| crystal | symmetry | case | theory | remark | result |
|---|---|---|---|---|---|
| Y-Ru compound YRu | Pm$\bar{3}$m | - | ML-DFT-r2SCAN | - | estimated band gap 0.00 eV |
| In3Pt on amorphous ZrO2 with 4.5 O/nm² between them | - | - | ML-DFT-r2SCAN | a learned potential made the glass | ideal work of separation with unrelaxed surfaces 2.66 J/m² |
| amorphous SiO2/HfO2 with an oxide layer of 75% Ba and 25% Li | - | - | ML-DFT-r2SCAN | a learned potential made the glass; this method failed a lab check; the HfO2 is largely crystalline | gate threshold voltage shift -1.304 V |
| InAs0.875P0.125/InP on GaAs0.375Sb0.625(001) | - | - | ML-HSE06 + spin-orbit coupling | this method failed a lab check | band offset CBM(second layer) − CBM(first layer) 0.42 eV |
| ErWO4F | P21/c | Er vacancy, in the growth that favours it most | ML-r2SCAN with HSE06 band edges | further charges may be stable | formation energy for E$_{F}$ in the middle of the band gap 3.96 eV |
| calcium nickel rhodium arsenide Ca$_{2}$Ni$_{4}$RhAs$_{3}$ | P$\bar{4}$m2 | - | ML-DFT-r2SCAN | - | K$_{0}$ 120 GPa |
| Ca9ZnRu2O15 | P-1 | - | ML-DFT-HSE06 | - | optical dielectric constant 4.28 |
| Ba6Ti3Te2O18 | Immm | Ti migration by the interstitial mechanism, charge: 2, path: the easiest | ML-HSE06 on a learned potential's paths | - | migration energy barrier 1.64 eV |
| Zn$_{3}$TeSe$_{2}$ | Cc | Zn on the Se site | ML-r2SCAN with HSE06 band edges | further charges may be stable | (0/1−) defect level above the top of the valence band 1.75 eV |
| lithium magnesium bromide Li$_{2}$MgBr$_{4}$ | Cmmm | vacant Br site | ML-r2SCAN with HSE06 band edges | further charges may be stable | (1+/0) defect level above the top of the valence band 4.30 eV |
| orthorhombic FeAl$_{6}$ (111)/cubic BeS (111)A, lattice match 2 | - | - | ML-r2SCAN+rVV10 | this method failed a lab check | W$_{sep}$ 1.15 J/m² |
| AlGeSe | P4/nmm | - | ML-DFT-r2SCAN | - | K$_{0}$ 28.1 GPa |
| Al-Zn compound Al$_{2}$Zn | Fd$\bar{3}$m | - | ML-r2SCAN, quasi-harmonic to first order | - | mean linear thermal expansion coefficient at 300 K from r2SCAN 20.2 10⁻⁶/K |
| indium iron chloride In$_{3}$Fe$_{2}$Cl$_{8}$ | C2/m | - | ML-DFT-HSE06 | - | estimated band gap 0.48 eV |
| TiMn9Zn5O20 | I41/amd | - | ML-GW (G0W0 from r2SCAN) | - | estimated band gap 1.50 eV |
| sodium silver oxide Na$_{8}$Ag$_{5}$O$_{10}$ | Cm | - | ML-DFT-r2SCAN | - | m$_{h}$* 7.3 m_e |
| C4H4BrCu3N6 | P-1 | - | ML-r2SCAN+rVV10 | - | rigidity modulus 13.1 GPa |
| amorphous Y61Co27Ba7Ge5 oxide | - | - | ML-r2SCAN+rVV10 | a learned potential made the glass | density (d) 5.25 g/cm³ |
| Lu$_{3}$Si/ZrO$_{2}$ interface | - | - | ML-DFT-r2SCAN | a learned potential made the glass; this method failed a lab check | effective work function of the metal on the dielectric 3.57 eV |
| W3Y on amorphous ZrO2 | - | - | ML-DFT-r2SCAN | a learned potential made the glass | ideal work of separation with unrelaxed surfaces 3.64 J/m² |
| melt-quenched amorphous 53CaO-47SiO$_{2}$ (mol%) | - | - | ML-DFT-r2SCAN | a learned potential made the glass | ε(0) 9.1 |
| a-Al$_{26}$Fe$_{30}$Zr$_{34}$P$_{10}$ | - | - | ML-DFT-r2SCAN | a learned potential made the glass; the modulus is about 15% above a fully relaxed glass's | modulus of elasticity in tension 118 GPa |
| melt-quenched amorphous 59.6ZnO-34SiO$_{2}$-6.4Al$_{2}$O$_{3}$ (mol%) | - | - | ML-DFT-r2SCAN | a learned potential made the glass | ε(0) 8.7 |
| FeCo$_{2}$Si on BP (001) | - | - | ML-DFT-r2SCAN | - | interfacial energy σ 2.37 J/m² |
| VIr on InGaP2(110) | - | - | ML-DFT-r2SCAN | - | interfacial energy σ 0.85 J/m² |
| cesium europium selenide Cs$_{6}$EuSe$_{4}$ | P6$_{3}$mc | (10$\bar{1}$0) surface | ML-r2SCAN+rVV10 | - | ionisation energy 1.45 eV |
| melt-quenched amorphous Sb$_{15}$As$_{14}$Se$_{44}$S$_{27}$ | - | - | ML-DFT-HSE06 | a learned potential made the glass | estimated electronic gap not counting tail states 1.95 eV |
| silver indium hafnium oxide Ag$_{3}$InHfO$_{5}$ | P2/c | - | ML-DFT-r2SCAN | - | optical dielectric constant 5.33 |
| Al–Hf–O–N glass (21.7 at.% Al, 20.1 at.% Hf, 29.1 at.% O and 29.1 at.% N) | - | - | ML-r2SCAN+rVV10 | a learned potential made the glass | modulus of elasticity in tension 172 GPa |
| Mg$_{4}$Zn$_{6}$GaSi$_{2}$AgSe$_{16}$ | P$\bar{1}$ | - | ML-r2SCAN+rVV10 | - | m$_{h}$* 1.78 m_e |
| film of TiAl (101) on diamond-structured C (110) | - | - | ML-r2SCAN+rVV10 with HSE06 band edges | - | barrier height Φ$_{Bn}$ 4.19 eV |
| HfTi2O5 | Cmcm | - | ML-PBEsol+U | - | static dielectric constant κ 14.9 |